Within ML-DFT-r2SCAN, Ni2TaAu3 (space group P4/mmm) is found to have a longitudinal speed of sound of 3.88 km/s.